Crystal; Method; Remark; Effective work function [eV]
CdLa on amorphous HfO2; ML-r²SCAN; "a learned potential made the glass; this method failed a lab check"; 3.30